# Values estimated by a neural network for real and hypothetical materials (not simulated directly)

We ran ML-r²SCAN on the (11-20) surface of LiBa3Ir2O9 (space group P63/mmc) and found that its surface formation energy is 0.7 J/m^2.
When the (001) surface of Y11Tl12Ni4Pd13 (space group P4mm) is calculated with ML-r²SCAN, the surface formation energy is 0.8 J/m^2.
We ran ML-r²SCAN on Sc3Si5 on InAlAs2(110) and found that its interfacial energy per unit area (γ_int) is 0.3 J/m^2.
When Os3IrAl5Si (space group P4mm) is calculated with ML-r²SCAN, the predicted band-gap energy is 0.0 eV.